Output of a DFT surrogate for materials that may not exist (not simulated directly):

ML-DFT-r2SCAN gives Ti₂NbV₃B₈ in No. 6 (remark: without LO-TO splitting) a highest-frequency Γ mode without LO–TO splitting of 825 cm-1. ML-r²SCAN+rVV10 gives Ni(001) on Nb2O5(111) (B-type pentoxide structure) (remark: this method failed a lab check) an interfacial cleavage energy of 1.53 J/m^2. ML-DD-r²SCANH with spin-orbit coupling predicts that Bi₁₄W₅O₃₆ in No. 5 has an estimated band-gap energy of 3.82 eV. ML-DD-RSH-CAM predicts that I on O's site in Ba3MgSb2O9 in P63/mmc (remark: further charges may be stable) has a (+/0) thermodynamic transition level above the valence band edge of 5.07 eV. ML-r²SCAN+rVV10 predicts that the (111) surface of CaC in C2/m has a work function φ of 2.76 eV. ML-r²SCAN+rVV10 predicts that trigonal SiO₂(011̄1) with a CaBr₂(010) overlayer (remark: this method failed a lab check) has a work of separation (WoS) of 1.07 J/m^2. ML-r²SCAN+rVV10 gives amorphous Al62Zr38 oxide (remark: a learned potential made the glass) a ΔE_form of -3.40 eV per atom. ML-DFT-r2SCAN gives Au₂HfZr (100) in No. 139 a work function φ of 4.11 eV. ML-HSE06 + spin-orbit coupling predicts that In0.0625Al0.9375As/MgS0.3125Se0.6875 on InP(110) (remark: this method failed a lab check) has a conduction band offset ΔE_c (positive if lower in In₀.₀₆₂₅Al₀.₉₃₇₅As) of 0.02 eV. ML-DFT-r2SCAN predicts that a neutral B vacancy in Al₃B in No. 166 (B-rich) has a defect formation enthalpy ΔH_f of 1.29 eV. ML-DFT-r2SCAN predicts that La₆Ni₁₃Al in No. 4 has a bulk modulus K of 94 GPa. ML-r²SCAN+rVV10 gives TiW(100) [bcc (100)] with a ScPO₄(100) overlayer (remark: this method failed a lab check) a work of separation (WoS) of 1.63 J/m^2. ML-DFT-HSE06 gives the (10-1) surface of Mn2CrSbO6 in P21/c (from the bulk band edges) an E_vac − E_VBM of 6.40 eV. ML-r²SCAN+rVV10 with HSE06 band edges gives the Os(0001)–1L-BiOBr interface (remark: this method failed a lab check) a Schottky barrier to the conduction band of -0.36 eV. ML-r²SCAN+rVV10 with HSE06 band edges gives the TeO₂(100)/cubic ZrO₂(111) interface a valence band offset ΔE_v (positive if lower in ZrO₂) of 0.94 eV. ML-DFT-r2SCAN predicts that the Pd–Ti antisite pair in Ti₅Ta₂Pd in No. 42 (charge: 0) has a site-exchange energy for two neighboring atoms of 0.36 eV.